ML-r2SCAN with HSE06 band edges gives a N vacancy (V(N)) in HMgN (space group Pnma, #62) (growth conditions giving the lowest defect formation energy) (remark: further charges may be stable) a formation energy (EF = Eg/2) of 1.1 eV.